Neural-network predictions for real and hypothetical materials (not first-principles results)

Crystal	Functional	Interface energy [J/m²]
Nb3Au on AlGaN2(000-1)	ML-r2SCAN meta-GGA	0.6
NiSi2 on In2AsP(001)	ML-r2SCAN meta-GGA	0.9
ZrRu on Si(001), with segregated P	ML-r2SCAN meta-GGA	0.5
Sc5Sn3 on AlGaN2(10-10)	ML-r2SCAN meta-GGA	-0.5